## melt-quenched amorphous As21Se79
ML-r2SCAN+rVV10 results
remark: a learned potential made the glass
Young's modulus of elasticity: 12.9 GPa

## melt-quenched amorphous C78H22 (at.%, 2.001 g/cm3)
ML-r2SCAN+rVV10 results
remark: a learned potential made the glass
Young's modulus of elasticity: 188 GPa

## a-W48Cu33Al19
ML-r2SCAN meta-GGA results
remark: a learned potential made the glass; the modulus is about 15% above a fully relaxed glass's
Young's modulus of elasticity: 162 GPa

## melt-quenched amorphous Ta37Sb40S23
ML-r2SCAN+rVV10 results
remark: a learned potential made the glass
Young's modulus of elasticity: 64 GPa

## melt-quenched amorphous 68.1In2O3·20.2GeO2·8.4SiO2·3.4HfO2
ML-r2SCAN+rVV10 results
remark: a learned potential made the glass
Young's modulus of elasticity: 103 GPa

## a-Co71Zr6B23
ML-r2SCAN meta-GGA results
remark: a learned potential made the glass; the modulus is about 15% above a fully relaxed glass's
Young's modulus of elasticity: 181 GPa

## a-Sn87As13
ML-r2SCAN+rVV10 results
remark: a learned potential made the glass
Young's modulus of elasticity: 43.9 GPa

## a-Zr55Co31P14
ML-r2SCAN meta-GGA results
remark: a learned potential made the glass; the modulus is about 15% above a fully relaxed glass's
Young's modulus of elasticity: 107 GPa

## amorphous Zr48Nb48Ba4 oxide
ML-r2SCAN+rVV10 results
remark: a learned potential made the glass
Young's modulus of elasticity: 99 GPa

## amorphous Cr39Hf38La23 oxide
ML-r2SCAN+rVV10 results
remark: a learned potential made the glass
Young's modulus of elasticity: 84 GPa

## amorphous Sb11B14Te75
ML-r2SCAN+rVV10 results
remark: a learned potential made the glass
Young's modulus of elasticity: 20.5 GPa

## melt-quenched amorphous 61Al2O3·39Ta2O5
ML-r2SCAN+rVV10 results
remark: a learned potential made the glass
Young's modulus of elasticity: 123 GPa